ML-HSE06 hybrid DFT predicts that ScHfAg6 [Pmm2] has an estimated band gap of 0.0 eV. ML-HSE06 hybrid DFT gives triclinic Zn3Ga3Al2 [P-1] an estimated band gap of 0.0 eV. ML-HSE06 hybrid DFT predicts that Ac2Ni2O5 [C2/c] has an estimated band gap of 3.3 eV. ML-HSE06 hybrid DFT predicts that rhombohedral K3NaTa4MoO15 [R3m] has an estimated band gap of 3.7 eV. ML-HSE06 hybrid DFT predicts that orthorhombic GaTiTaO6 [P21212] has an estimated band gap of 4.4 eV. ML-DD-r²SCANH with spin-orbit coupling predicts that monoclinic HgSO2Cl [P21/m] has an estimated band gap of 4.0 eV. ML-HSE06 hybrid DFT predicts that cubic Ti2Sn6PbO12 [F23] has an estimated band gap of 2.7 eV. ML-HSE06 hybrid DFT predicts that CoNpF6 [R-3m] has an estimated band gap of 3.7 eV. ML-GW (G₀W₀@r²SCAN) gives CaAs2O6 [P-31m] an estimated band gap of 6.7 eV. ML-HSE06 hybrid DFT predicts that Rb2PdF6 [P-3m1] has an estimated band gap of 4.5 eV. ML-HSE06 hybrid DFT predicts that monoclinic Sr2Ge3O8 [P21/c] has an estimated band gap of 5.0 eV. ML-G0W0 with spin-orbit coupling predicts that monoclinic ordered Ga0.5Al0.5I2 [C2/c] has an estimated band gap of 4.3 eV. ML-HSE06 hybrid DFT gives tetragonal BiF2 [P42/mnm] an estimated band gap of 0.0 eV. ML-DD-r²SCANH with spin-orbit coupling gives monoclinic Zr(TeS3)2 [P21/c] an estimated band gap of 1.9 eV. ML-HSE06 hybrid DFT gives tetragonal NaAlSe2 [I-42d] an estimated band gap of 3.7 eV. ML-HSE06 hybrid DFT gives monoclinic InNb3O9 [P21] an estimated band gap of 4.1 eV. ML-HSE06 hybrid DFT gives orthorhombic Pb2GeO4 [Pbam] an estimated band gap of 2.6 eV. ML-HSE06 hybrid DFT gives monoclinic Ca2YWO6 [C2/m] an estimated band gap of 1.4 eV. ML-HSE06 hybrid DFT gives Cs2BeTe2 [Pbam] an estimated band gap of 3.1 eV. ML-HSE06 hybrid DFT gives Yb2MgS4 [Fd-3m] an estimated band gap of 2.2 eV. ML-HSE06 hybrid DFT gives trigonal Fe5As3O3 [P3m1] an estimated band gap of 0.0 eV. ML-HSE06 hybrid DFT predicts that rhombohedral InZr3F15 [R-3c] has an estimated band gap of 7.9 eV. ML-HSE06 hybrid DFT predicts that In3P3N8 [P31c] has an estimated band gap of 2.6 eV. ML-HSE06 hybrid DFT predicts that monoclinic Ce2YWN6 [P21/c] has an estimated band gap of 0.9 eV. ML-QSGW predicts that BaMnS3 [P63/mmc] has an estimated band gap of 1.3 eV. ML-HSEsol predicts that orthorhombic Cs20RhSb3O16F8 [Amm2] has an estimated band gap of 2.5 eV. ML-DD-r²SCANH with spin-orbit coupling gives triclinic C12H11ClO4S [P-1] an estimated band gap of 5.6 eV. ML-HSE06 hybrid DFT gives hexagonal NaHf2N3 [P63/mmc] an estimated band gap of 2.8 eV. ML-HSE06 hybrid DFT gives monoclinic GeO2N [Pm] an estimated band gap of 5.4 eV. ML-HSE06 hybrid DFT predicts that Na2ZnSiO4 [Pmn21] has an estimated band gap of 4.9 eV. ML-HSE06 hybrid DFT gives orthorhombic CsRb2AgS2 [Pnnm] an estimated band gap of 3.0 eV. ML-HSE06 hybrid DFT gives Cu2ZnSiS4 [Cmcm] an estimated band gap of 2.5 eV.